Output of a DFT surrogate for materials that may not exist (not calculations):

[ML-r2SCAN+rVV10] melt-quenched amorphous Sb31Ge5Te64 (remark: a learned potential made the glass): formation energy = 0.02 eV/atom
[ML-r2SCAN+rVV10] amorphous B63H30N7 at 2.498 g/cm³ (remark: a learned potential made the glass): formation energy = 0.08 eV/atom
[ML-r2SCAN+rVV10] melt-quenched amorphous 40.2HfO2–18.3La2O3–29.6WO3–11.8SiO2 (mol%) (remark: a learned potential made the glass): formation energy = -3.23 eV/atom
[ML-r2SCAN+rVV10] melt-quenched amorphous B0.5Y0.32Al0.18O0.75N0.5 (remark: a learned potential made the glass): formation energy = -2.37 eV/atom
[ML-r2SCAN+rVV10] melt-quenched amorphous 64Al2O3–36K2O (mol%) (remark: a learned potential made the glass): formation energy = -2.92 eV/atom
[ML-r2SCAN+rVV10] melt-quenched amorphous 46SiO2–41.7HfO2–7Al2O3–5.3ZrO2 (mol%) (remark: a learned potential made the glass): formation energy = -3.29 eV/atom
[ML-r2SCAN+rVV10] melt-quenched amorphous 88.3HfO2–7.3La2O3–4.5Lu2O3 (mol%) (remark: a learned potential made the glass): formation energy = -3.77 eV/atom
[ML-r2SCAN+rVV10] amorphous Hf91Si9 oxynitride with 15% N (remark: a learned potential made the glass): formation energy = -3.34 eV/atom
[ML-r2SCAN+rVV10] melt-quenched amorphous S55H34N11 (1.966 g/cm3) (remark: a learned potential made the glass): formation energy = -0.04 eV/atom
[ML-r2SCAN+rVV10] melt-quenched amorphous 63.9ZrO2–18.3Al2O3–17.8SiO2 (mol%) (remark: a learned potential made the glass): formation energy = -3.42 eV/atom
[ML-r2SCAN+rVV10] melt-quenched amorphous Si0.8Al0.2O0.76N0.76 (remark: a learned potential made the glass): formation energy = -1.96 eV/atom
[ML-r2SCAN+rVV10] melt-quenched amorphous 71.5SnO2–14.5SiO2–10.4GeO2–3.6Lu2O3 (mol%) (remark: a learned potential made the glass): formation energy = -2.00 eV/atom
[ML-r2SCAN+rVV10] melt-quenched amorphous Ge24Zn8Se68 (remark: a learned potential made the glass): formation energy = -0.23 eV/atom
[ML-r2SCAN+rVV10] amorphous Sb56Zn44 oxide (remark: a learned potential made the glass): formation energy = -1.57 eV/atom
[ML-r2SCAN+rVV10] amorphous Al52La29Si19 oxynitride with 28% N (remark: a learned potential made the glass): formation energy = -2.78 eV/atom
[ML-r2SCAN+rVV10] amorphous Si56Al34Lu10 oxynitride with 50% N (remark: a learned potential made the glass): formation energy = -2.12 eV/atom
[ML-r2SCAN+rVV10] LaZrBON glass (34.3 at.% La, 6.2 at.% Zr, 3.5 at.% B, 30.3 at.% O and 25.8 at.% N) (remark: a learned potential made the glass): formation energy = -2.59 eV/atom
[ML-r2SCAN+rVV10] melt-quenched amorphous 81.9SnO2–6.4Al2O3–11.7WO3 (mol%) (remark: a learned potential made the glass): formation energy = -1.93 eV/atom
[ML-r²SCAN] amorphous Cu51Ta32Zr17 (remark: a learned potential made the glass): formation energy = 0.09 eV/atom
[ML-r2SCAN+rVV10] amorphous As40P16Sb5S39 (remark: a learned potential made the glass): formation energy = -0.01 eV/atom
[ML-r2SCAN+rVV10] melt-quenched amorphous B16Se41S43 (remark: a learned potential made the glass): formation energy = -0.15 eV/atom
[ML-r2SCAN+rVV10] melt-quenched amorphous 62.5HfO2–13.6La2O3–23.9SnO2 (mol%) (remark: a learned potential made the glass): formation energy = -3.32 eV/atom
[ML-r2SCAN+rVV10] melt-quenched amorphous 55Y2O3–45Al2O3 (mol%) (remark: a learned potential made the glass): formation energy = -3.58 eV/atom
[ML-r2SCAN+rVV10] melt-quenched amorphous 66.7HfO2–20.3ZrO2–8.5Al2O3–4.5Nb2O5 (mol%) (remark: a learned potential made the glass): formation energy = -3.57 eV/atom
[ML-r2SCAN+rVV10] melt-quenched amorphous 68SnO2–32CaO (mol%) (remark: a learned potential made the glass): formation energy = -2.13 eV/atom
[ML-r2SCAN+rVV10] amorphous O47Si22H19N12 at 2.709 g/cm³ (remark: a learned potential made the glass): formation energy = -1.77 eV/atom
[ML-r2SCAN+rVV10] melt-quenched amorphous As31Sb22Ge11Te36 (remark: a learned potential made the glass): formation energy = 0.08 eV/atom
[ML-r2SCAN+rVV10] amorphous N33La23Nb23Ti21 oxide (remark: a learned potential made the glass): formation energy = -2.83 eV/atom
[ML-r2SCAN+rVV10] melt-quenched amorphous As24S56Se20 (remark: a learned potential made the glass): formation energy = 0.02 eV/atom
[ML-r2SCAN+rVV10] melt-quenched amorphous 49P2O5–27Nb2O5–24Al2O3 (mol%) (remark: a learned potential made the glass): formation energy = -2.71 eV/atom
[ML-r2SCAN+rVV10] melt-quenched amorphous 85.6ZnO–11.3SiO2–3.1Ta2O5 (mol%) (remark: a learned potential made the glass): formation energy = -1.92 eV/atom
[ML-r2SCAN+rVV10] melt-quenched amorphous 54.3HfO2–39.4ZnO–6.4Nb2O5 (mol%) (remark: a learned potential made the glass): formation energy = -3.01 eV/atom